Rough figures, taken from calculations and perturbed at random.

With the approximate hybrid DFT (HSE06) functional, the binding energy of the complex for Fermi energy at the conduction band edge (positive = bound) for the Na-In pair (Na_{i}–In_{Si}) in Si works out to about 0.7 eV.
The value we adopt for the approximate PBE0 binding energy of the complex for H_{i}^+1 + O_{i}^0 → (H_{i}-O_{i})^+1 (positive = bound) of interstitial H next to interstitial O in monoclinic HfO2 (P21/c) is 0.5 eV.
Note that the approximate PBE0 binding energy of the complex for Ge_{Al}^+1 + N_{i}^-1 → (Ge_{Al}-N_{i})^0 (positive = bound) for the N-Ge pair (N_{i}–Ge_{Al}) in AlN is 0.54 eV.
For the binding energy of the complex for Mo_{In}^+3 + Sn_{In}^+1 → (Mo_{In}-Sn_{In})^+4 (positive = bound) for the Sn-Mo pair (Sn_{In}–Mo_{In}) in cubic In2O3, the approximate DFT (r2SCAN) value is -1.23 eV.
Next is N on Ge's site next to a vacancy of Ge in diamond-cubic Ge (Fd-3m), where approximate hybrid DFT (HSE06) puts the binding energy of the complex for Fermi energy at the valence band edge (positive = bound) at 1.4 eV.
In the case of the P-C pair (P_{N}–C_{N}) in GaN, the binding energy of the complex for C_{N}^-1 + P_{N}^0 → (C_{N}-P_{N})^-1 (positive = bound) from approximate hybrid DFT (HSE06) is -0.36 eV.
Property: binding energy of the complex for F_{O}^-1 + Ge_{Al}^-2 → (F_{O}-Ge_{Al})^-3 (positive = bound); system: the Ge-F pair (Ge_{Al}–F_{O}) in α-Al2O3 (remark: some electrons of F_O–Ge_Al(-3) may be the host's own); approximate hybrid DFT (HSE06) value: 2.47 eV.
For reference, the approximate hybrid DFT (HSE06) binding energy of the complex for Fermi energy at the conduction band edge (positive = bound) for the Y-Cl pair (Y_{Al}–Cl_{O}) in corundum (Al2O3) (remark: the host may rearrange around Cl_O–Y_Al(-1); the host may rearrange around Cl_O(-1)) is 0.5 eV.
Question: For the Mg-F pair (Mg_{Hf}–F_{O}) in polar orthorhombic HfO2 (#29), what is the binding energy of the complex for F_{O}^-1 + Mg_{Hf}^-2 → (F_{O}-Mg_{Hf})^-3 (positive = bound) in approximate hybrid DFT (HSE06)? Answer: 0.5 eV.
Density functional theory with approximate hybrid DFT (HSE06) puts the binding energy of the complex for N_{O}^0 + V_{O}^+2 → (N_{O}-V_{O})^+2 (positive = bound) for the vacancy-N pair (V_{O}–N_{O}) in rutile GeO2 at 0.75 eV.
Entry for the O-Na pair (O_{F}–Na_{Ca}) in fluorite CaF2 (remark: the host may rearrange around Na_Ca–O_F(+1); the host may rearrange around O_F(+1)): approximate DFT (r2SCAN) binding energy of the complex for Na_{Ca}^0 + O_{F}^+1 → (Na_{Ca}-O_{F})^+1 (positive = bound) = about 1.5 eV.
